According to ML-r2SCAN, Ti<sub>2</sub>Ge<sub>3</sub>AsS<sub>3</sub> [P-4m2] has a crystal density of 5.02 g/cm³.